Estimated by a model fitted to DFT

ML-r²SCAN+rVV10 predicts that a bcc W(100)/In₄Te₃(010) stack (remark: this method failed a lab check: work of separation) has an interface separation energy of 1.62 J m⁻².

ML-r²SCAN+rVV10 predicts that a Na(110)/ScPd₃(100) stack has an interface separation energy of 1.72 J m⁻².

ML-r²SCAN+rVV10 predicts that Ni(111) on SiO2(0001) (quartz structure) (remark: this method failed a lab check: a work of adhesion's change between two substrates) has a work of interfacial separation per unit area of 0.36 J m⁻².

ML-r²SCAN+rVV10 predicts that an InSe(0001) (P6₃/mmc)/Rb₂HgO₂(001) stack has an interface separation energy of 0.18 J m⁻².

ML-r²SCAN+rVV10 predicts that Fm-3m Rh(111) on P21/c MoO2(10-1) has an interface separation energy of 2.32 J m⁻².

ML-r²SCAN+rVV10 predicts that a Li(110)/Pt(110) stack has an interface separation energy of 4.05 J m⁻².

ML-r²SCAN+rVV10 gives a Ni₃Ge(100)/β-W(100) stack an interface separation energy of 6.44 J m⁻².

ML-r²SCAN+rVV10 predicts that an YSi(010)/Ti₂O(0001) stack has an interface separation energy of 2.44 J m⁻².

ML-r²SCAN+rVV10 predicts that an YGe₃(010)/PtIn₂(111) stack has an interface separation energy of 2.12 J m⁻².

ML-r²SCAN+rVV10 predicts that a Pd₄S(001)/Pb(100) stack has an interface separation energy of 2.76 J m⁻².

ML-r²SCAN+rVV10 gives a NbB(111)/SnO₂(110) stack (remark: this method failed a lab check: work of separation) an interface separation energy of 2.34 J m⁻².

ML-r²SCAN+rVV10 predicts that a TiO₂(100) (P4₂/mnm)/BaGeF₆(011̄2) stack has an interface separation energy of 0.61 J m⁻².

ML-r²SCAN+rVV10 gives Fm-3m CrN(100) on I-4 InPS4(100) an interface separation energy of 0.5 J m⁻².

ML-r²SCAN+rVV10 predicts that a Th(100)/Na(100) stack has an interface separation energy of 0.7 J m⁻².

ML-r²SCAN+rVV10 predicts that a PrB₆(111)/AlTi₄N₃(0001) stack has an interface separation energy of 4.04 J m⁻².

ML-r²SCAN+rVV10 predicts that a film of TiN(001) on LaAlO₃(101̄4) (remark: this method failed a lab check: a work of adhesion's change between two substrates) has a work of interfacial separation per unit area of 1.25 J m⁻².

ML-r²SCAN+rVV10 predicts that a ZrRu(110)/ZrTe(101̄1) stack has an interface separation energy of 2.81 J m⁻².

ML-r²SCAN+rVV10 gives a MnAs(101̄0)/Ti₂N(110) stack an interface separation energy of 3.22 J m⁻².

ML-r²SCAN+rVV10 gives a film of CuZn(110) on TiAl-ended Ti₃AlN(111) (remark: this method has passed no lab check, and failed one on pairs that react) a work of interfacial separation per unit area of 3.34 J m⁻².

ML-r²SCAN+rVV10 predicts that a TiN(100)/Th(100) stack has an interface separation energy of 1.92 J m⁻².

ML-r²SCAN+rVV10 predicts that a LaGaO₃(001)/CuGaSe₂(110) stack has an interface separation energy of 1.26 J m⁻².

ML-r²SCAN+rVV10 predicts that a hexagonal La(0001)/cubic ZnS(110) stack (remark: this method failed a lab check: work of separation) has an interface separation energy of 1.7 J m⁻².

ML-r²SCAN+rVV10 predicts that R3m NiS(11-20) on Pnma Ir3Si4(100) has an interface separation energy of 1.71 J m⁻².

ML-r²SCAN+rVV10 gives an YIr₂(100)/Pt(111) stack an interface separation energy of 4.07 J m⁻².

ML-r²SCAN+rVV10 predicts that a film of NiAl(110) on Zr-ended SrZrO₃(010) (remark: this method failed a lab check: a work of adhesion's change between two substrates) has a work of interfacial separation per unit area of 1.29 J m⁻².

ML-r²SCAN+rVV10 predicts that a Pt₃Si(111̄)/MgO₂H₂(0001) stack (remark: this method failed a lab check: work of separation) has an interface separation energy of 0.49 J m⁻².

ML-r²SCAN+rVV10 predicts that a LuS(100)/TiRe(100) stack has an interface separation energy of 2.86 J m⁻².

ML-r²SCAN+rVV10 gives P63/mmc ScTe(10-10) on P63/mmc Sr(10-10) an interface separation energy of 0.83 J m⁻².

ML-r²SCAN+rVV10 gives a film of Ti(0001) on GaPO₄(011̄2) (remark: this method failed a lab check: a work of adhesion's change between two substrates) a work of interfacial separation per unit area of 2.73 J m⁻².

ML-r²SCAN+rVV10 gives a FeAl₆(001)/Sr(101̄0) stack an interface separation energy of 1.77 J m⁻².

ML-r²SCAN+rVV10 gives a SrGa₄(101)/TaN(101̄0) (P6̄2m) stack an interface separation energy of 2.79 J m⁻².

ML-r²SCAN+rVV10 predicts that Pnma Ni2Si(100) on Fm-3m Ca(100) has an interface separation energy of 2.6 J m⁻².